Approximate values from a learned model for real and hypothetical materials (not calculations):

interface of β-Ga1.75In0.25O3 with β-In0.5Al1.5O3, pseudomorphic on β-Al0.5Ga1.5O3(001) by an ML model of a dielectric-dependent hybrid + SOC (remark: this method failed a lab check) → hole barrier from the first layer into the second 0.26 eV
interface of SrZrO3 with LaY0.75In0.25O3, pseudomorphic on PrScO3(001) by an ML model of a dielectric-dependent hybrid + SOC (remark: this method failed a lab check) → hole barrier from the first layer into the second -0.52 eV
interface of La0.5Bi0.5Al0.75Sc0.25O3 with YScO3, pseudomorphic on K0.5Ag0.5NbO3(001) by an ML model of a dielectric-dependent hybrid + SOC (remark: this method failed a lab check) → hole barrier from the first layer into the second 0.24 eV
interface of PbTi0.5Sn0.5O3 with KNbO3, pseudomorphic on AgNbO3(001) by an ML model of a dielectric-dependent hybrid + SOC (remark: this method failed a lab check) → hole barrier from the first layer into the second 0.81 eV
interface of PbTi0.25Hf0.75O3 with Sr0.5Pb0.5Hf0.75Ge0.25O3, pseudomorphic on NdScO3(001) by an ML model of a dielectric-dependent hybrid + SOC (remark: this method failed a lab check) → hole barrier from the first layer into the second 0.13 eV
La0.5Y0.5Al0.25In0.75O3/LaYO3 on KTaO3(001) by an ML model of a dielectric-dependent hybrid + SOC (remark: this method failed a lab check) → hole barrier from the first layer into the second 0.11 eV
interface of Sr0.5Pb0.5Sn0.5Ti0.5O3 with LaGaO3, pseudomorphic on La0.5Bi0.5ScO3(001) by an ML model of a dielectric-dependent hybrid + SOC (remark: this method failed a lab check) → hole barrier from the first layer into the second 0.67 eV
interface of SrSnO3 with CaSnO3, pseudomorphic on LSAT(001) by an ML model of a dielectric-dependent hybrid + SOC (remark: this method failed a lab check) → hole barrier from the first layer into the second 0.08 eV
interface of Ba0.5Sr0.5Zr0.25Hf0.75O3 with BiScO3, pseudomorphic on Ba0.5Sr0.5HfO3(001) by an ML model of a dielectric-dependent hybrid + SOC (remark: this method failed a lab check) → hole barrier from the first layer into the second -1.14 eV
La0.5Bi0.5Al0.75Sc0.25O3/BiAlO3 on CaZr0.75Ti0.25O3(001) by an ML model of a dielectric-dependent hybrid + SOC (remark: this method failed a lab check) → hole barrier from the first layer into the second -0.39 eV
interface of β-Ga1.5Al0.5O3 with β-Al0.75In0.5Ga0.75O3, pseudomorphic on β-Al1.5In0.5O3(010) by an ML model of a dielectric-dependent hybrid + SOC (remark: this method failed a lab check) → hole barrier from the first layer into the second 0.02 eV
interface of Pb0.5Ba0.5TiO3 with SrHfO3, pseudomorphic on KTaO3(001) by an ML model of a dielectric-dependent hybrid + SOC (remark: this method failed a lab check) → hole barrier from the first layer into the second 1.31 eV